Approximate values: calculated results with some random noise added.

With approximate HSE06 with spin–orbit coupling, the VBM of AlAs0.0625Sb0.9375 relative to In0.3125Al0.6875As0.4375Sb0.5625 for AlAs0.0625Sb0.9375/In0.3125Al0.6875As0.4375Sb0.5625 on GaSb(001) is about 0.3 eV.
The approximate HSE06 with spin–orbit coupling functional places the VBM of MgS0.8125Se0.1875 relative to Hg0.125Zn0.875S0.125Se0.875 for MgS1−xSex (x = 0.1875)/Hg0.125Zn0.875S0.125Se0.875, coherently strained to (001)-oriented GaAs at about -1.22 eV.
Entry for AlSb/InAs0.8125Sb0.1875 on InAs(001): approximate HSE06 with spin–orbit coupling VBM of AlSb relative to InAs0.8125Sb0.1875 = -0.07 eV.
We report the approximate HSE06 with spin–orbit coupling VBM of Al0.125Ga0.875As0.5Sb0.5 relative to In0.625Al0.0625Ga0.3125As for Al0.125Ga0.875As0.5Sb0.5/In0.625Al0.0625Ga0.3125As, coherently strained to (001)-oriented InP as 0.41 eV.
Modelling CaHfO3/La0.5Y0.5Al0.25Lu0.75O3, coherently strained to (001)-oriented La0.5Y0.5Al0.25Lu0.75O3 with approximate dielectric-dependent hybrid with spin–orbit coupling, one finds that the VBM of CaHfO3 relative to La0.5Y0.5Al0.25Lu0.75O3 is -0.9 eV.
Within the approximate HSE06 with spin–orbit coupling approximation, the VBM of Al0.6875Ga0.3125As0.5625Sb0.4375 relative to In0.1875Al0.8125As for Al0.6875Ga0.3125As0.5625Sb0.4375/In0.1875Al0.8125As on InP(001) takes the value about 0.51 eV.
